# A fitted model's guesses (not simulated directly)

When the (11-2) surface of YThB6Rh (space group Cc) is calculated with ML-r2SCAN meta-GGA, the surface energy is 1.84 J/m². We ran ML-r²SCAN+rVV10 on amorphous LaMgOxNy (La:Mg = 70:30, O:N = 87:13) (remark: a learned potential made the glass) and found that its modulus of elasticity is 81 GPa. We ran ML-r2SCAN meta-GGA on NaSb2F11 (space group I4/mcm, no. 140) and found that its bulk modulus B_0 is 21.5 GPa. We ran ML-r²SCAN with HSE06 band edges on the interface between Rh3Se8 and Ge (111) (remark: this method failed a lab check) and found that its n-type Schottky barrier is 0.44 eV. When K2TaNb3O11 (space group P1, no. 1) is calculated with ML-r2SCAN meta-GGA, the ε_inf is 4.93. When amorphous Ge0.16As0.28Se0.56 is calculated with ML-r²SCAN with HSE06's shift (remark: a learned potential made the glass; this method failed a lab check), the predicted Tauc band gap is 1.55 eV. When the (210) face of ordered Ga0.25Al0.75P (space group P-43m, no. 215) (from the bulk band edges) is calculated with ML-r²SCAN+rVV10, the E_vac − E_VBM is 5.65 eV. We ran ML-r²SCAN+rVV10 with HSE06 band edges on Pnma ThSe2 (100) on R-3 BaSnF6 (01-12) and found that its valence-band edge of ThSe2 above that of BaSnF6 is 5.62 eV. When V_Sb in chalcopyrite MgSiSb2 is calculated with ML-HSE06 hybrid DFT (remark: further charges may be stable), the (−/0) level relative to the valence band maximum is 0.50 eV. When Sr3Al2Rh4O12 (space group I4/mmm) is calculated with ML-r2SCAN meta-GGA, the isotope-pure κ_ph at T = 300 K, averaged over directions (BTE, r2SCAN) is 4.4 W/m·K. We ran ML-r2SCAN meta-GGA on the a-SiO2/Mg3Ca interface (remark: a learned potential made the glass) and found that its unrelaxed work of adhesion is 1.92 J/m². When the Pb (111)–fluorite-type SrF2 (110) interface is calculated with ML-r²SCAN+rVV10 (remark: this method failed a lab check), the ideal work of separation is 0.31 J/m².